## Er2HfMgSe2S4 (C2)
ML-r2SCAN+rVV10 results
CBM effective mass: 0.6 mₑ

## C14H26MnO6 (P-1)
ML-r2SCAN+rVV10 results
CBM effective mass: 9 mₑ

## Ni2AuV3(PO4)6 (P1)
ML-r2SCAN+U results
CBM effective mass: 18 mₑ

## KBiO3 (Pnma)
ML-r2SCAN, without spin-orbit coupling, over all directions results
CBM effective mass: 0.4 mₑ

## Ba4GaTaS8 (P-1)
ML-DFT (r2SCAN) results
CBM effective mass: 1.2 mₑ

## TlSn2Br5 (Pna21)
ML-r2SCAN+rVV10 results
CBM effective mass: 0.7 mₑ

## RuSeS (Fdd2)
ML-DFT (r2SCAN) results
CBM effective mass: 0.6 mₑ

## Cl2O5 (P21/c)
ML-DFT (r2SCAN) results
CBM effective mass: 3 mₑ

## C10H16BrCuN4Se2 (C2/c)
ML-r2SCAN+rVV10 results
CBM effective mass: 4 mₑ

## Ac2FeScO6 (C2/m)
ML-r2SCAN+U results
CBM effective mass: 12 mₑ

## Ba2ZnTiS5 (Cmc21)
ML-r2SCAN+rVV10 results
CBM effective mass: 1.1 mₑ

## P16H12 (P21/c)
ML-r2SCAN+rVV10 results
CBM effective mass: 1.0 mₑ

## KRbNaF3 (P-1)
ML-DFT (r2SCAN) results
CBM effective mass: 0.6 mₑ

## SrTaF7 (P21/m)
ML-DFT (r2SCAN) results
CBM effective mass: 16 mₑ

## Ba2HfSc2InF16 (P-1)
ML-DFT (r2SCAN) results
CBM effective mass: 12 mₑ

## (CO2)2(SO3) (C2)
ML-DFT (r2SCAN) results
CBM effective mass: 6 mₑ